Output of a DFT surrogate for possibly hypothetical materials (not first-principles results):

a Nb0.8Zr0.2O2.4/4H-SiC stack was studied in ML-r²SCAN with hybrid band edges (remark: a learned potential made the glass; this method failed a lab check), where its electron barrier equals -0.2 eV.